Machine-learning estimates, not calculations

rutile TiO2, V_O-Ni_i pair; estimated HSE06 (remark: shallow levels aren't counted); energy of the +2/0 transition above the valence band top: 3.04 eV
bixbyite Sc2O3, Mg on the Sc site beside Ag on the Sc site; surrogate HSE06 (remark: shallow levels aren't counted); transition level above valence band (-1/-2): 1.78 eV
h-BN (P63/mmc), Ti_B-Cu_i pair; surrogate HSE06 (remark: shallow levels aren't counted); transition level for +1/0 relative to the VBM: 3.19 eV
zinc-blende SiGe (F-43m), V_Ge defect paired with an interstitial Mn atom at nearest-neighbour distance, an ordered alloy; ML-HSE06 (remark: shallow levels aren't counted); thermodynamic 0/-1 level above the valence band: 0.48 eV
theta-Al2O3, Hf on Al's site next to interstitial Cr; surrogate HSE06 (remark: shallow levels aren't counted); energy of the +1/0 transition above the valence band top: 5.21 eV
baddeleyite (ZrO2), Al at a Zr site next to a Co interstitial; surrogate HSE06 (remark: shallow levels aren't counted); (0/-1) level measured from the valence band maximum: 4.14 eV
beta-Si3N4, yttrium at a silicon site next to a V_Si vacancy; ML-HSE06 (remark: shallow levels aren't counted); ε(0/-1) above the valence band maximum: 1.35 eV
m-HfO2, substitutional Nb on the Hf sublattice beside C replacing a Hf atom; ML-estimated HSE06 (remark: shallow levels aren't counted); energy of the -3/-4 transition above the valence band top: 5.15 eV